None of the values below was calculated or measured; each is a machine-learned estimate of what the named method would yield. Some random noise has been added.

If you need the association energy (energy released on pairing, with all species neutral) for the nearest-neighbour configuration of the O interstitial and one Mg atom in place of a host Si atom in 3C-SiC, ML-predicted HSE06 gives about 1.6 eV.
At the ML-predicted r2SCAN level, the work of adhesion (energy per area to part the interface into relaxed surfaces, leaving the impurity where the energy is lower) for the TiN(001)/HfO2(100) (polar orthorhombic hafnia structure) boundary decorated with an amount of F equivalent to 1/4 ML (remark: not checked against measurements) is about 1.2 J/m2.
The ML-predicted r2SCAN prediction for the interface segregation energy (lowest-energy interface site minus semiconductor bulk site) of the Zr interstitial sitting between the Na film and the Ge(111) surface (remark: an idealized interface) is -1.6 eV.
For interstitial Li at an interface site in the Mo2B (relaxed from COD 1511240)/Si(001) stack (remark: an idealized interface), ML-predicted r2SCAN gives the best-site segregation energy as -0.6 eV.
What does ML-predicted HSE06 give for the incremental binding energy (separate cluster and interstitial minus the combined complex, all neutral) of the PV complex in germanium after capturing an extra H atom between lattice sites? about 1.78 eV.
Checked the ML-predicted HSE06 overall binding energy for a vacant site bordered by one Sn and one Te in substitutional positions in germanium (remark: all defects neutral) and got about 3.0 eV.
Note that the ML-predicted r2SCAN bulk-to-interface transfer energy (dopant energy at the best interface site minus that in the semiconductor) for an interstitial S atom at an interface site in the Pt2Ge (Fe2P type)/Si(111) stack (remark: an idealized interface) is -1.2 eV.
Turning to the CuAu(101)-on-Ti-ended TiB2(0001) (aluminium diboride structure) interface carrying S at a coverage of 0.62 ML (remark: not checked against measurements), the ML-predicted r2SCAN impurity-modified work of separation amounts to 0.4 J/m2.
Q: What is the ML-predicted HSE06 pairwise binding energy for the first-neighbour pair formed by an interstitial S atom and a single vanadium atom replacing Ge in SiGe (remark: all defects neutral)? A: about 2.2 eV.
In the ML-predicted HSE06 description of Sb occupying one Ge site with Pt on the Ge sublattice as its nearest neighbour in SiGe, ordered as zinc blende (the real alloy is random), the neutral-pair binding energy (positive when the pair is more stable than its separate neutral parts) is 1.3 eV.
ML-predicted r2SCAN predicts the dopant segregation energy (positive if the dopant prefers the semiconductor interior to every interface site) for the C interstitial sitting between the NiB film and the Si(001) surface (remark: an idealized interface) to be about -1.8 eV.
The ML-predicted r2SCAN result for the interfacial segregation energy of an extra Zr atom between lattice sites sitting between the NiGe film and the SiGe(110) surface (remark: an idealized interface) is -2.1 eV.
For the nearest-neighbour configuration of Sb substituting for Ge and W at an interstitial site in SiGe, ordered as zinc blende (the real alloy is random), the association energy (energy released on pairing, with all species neutral) at the ML-predicted HSE06 level of theory is about 0.41 eV.
ML-predicted HSE06 predicts the binding energy (energy released when two neutral defects form a neutral pair) for O occupying one P site immediately neighbouring an extra O atom between lattice sites in zinc-blende InP to be 0.9 eV.
According to ML-predicted r2SCAN+rVV10, the work of separation for the interface between Ni(111) and Pt-ended delafossite-type PtCoO2(0001) containing 1/4 ML of C (remark: this method has passed no lab check, and failed one on pairs that react) equals 4.9 J/m².
The table lists the ML-predicted r2SCAN dopant segregation energy (best interface site relative to the semiconductor interior, negative if the interface is preferred) for As on the Ge sublattice at the interface that Ge(111) forms with Gd3Si5 (remark: an idealized interface) as -0.9 eV.
